## Y2Pt3Zn4Ge in P-4m2
ML-r²SCAN results
product of electrical resistivity ρ and carrier mean free path λ: 13.9 ×10⁻¹⁶ Ω m²

## Ba6In2As in P21/c
ML-r²SCAN results
product of electrical resistivity ρ and carrier mean free path λ: 91 ×10⁻¹⁶ Ω m²

## Cu2RhIn in P4/mmm
ML-r²SCAN results
product of electrical resistivity ρ and carrier mean free path λ: 15.2 ×10⁻¹⁶ Ω m²

## Y3TaMg12 in P4/mmm
ML-r²SCAN results
product of electrical resistivity ρ and carrier mean free path λ: 20.5 ×10⁻¹⁶ Ω m²

## ScPt2Ga4 in P4/mmm
ML-r²SCAN results
product of electrical resistivity ρ and carrier mean free path λ: 12.8 ×10⁻¹⁶ Ω m²

## PaGa3 in R-3m
ML-r²SCAN results
product of electrical resistivity ρ and carrier mean free path λ: 19.0 ×10⁻¹⁶ Ω m²

## Sr9Al15Cu4 in P1
ML-r²SCAN results
product of electrical resistivity ρ and carrier mean free path λ: 33.8 ×10⁻¹⁶ Ω m²

## LiZrSe2 in P-3m1
ML-r²SCAN results
product of electrical resistivity ρ and carrier mean free path λ: 18.7 ×10⁻¹⁶ Ω m²

## Sc2Mn12MgGe11 in Pm
ML-r²SCAN results
product of electrical resistivity ρ and carrier mean free path λ: 36.3 ×10⁻¹⁶ Ω m²

## Zr3Ga8AgGe9Pt3 in P4/mmm
ML-r²SCAN results
product of electrical resistivity ρ and carrier mean free path λ: 23.9 ×10⁻¹⁶ Ω m²

## Co3Rh2Ir4 in C2/m
ML-r²SCAN results
product of electrical resistivity ρ and carrier mean free path λ: 9.2 ×10⁻¹⁶ Ω m²

## Ca2MnTi4Ge3 in P-4m2
ML-r²SCAN results
product of electrical resistivity ρ and carrier mean free path λ: 37.2 ×10⁻¹⁶ Ω m²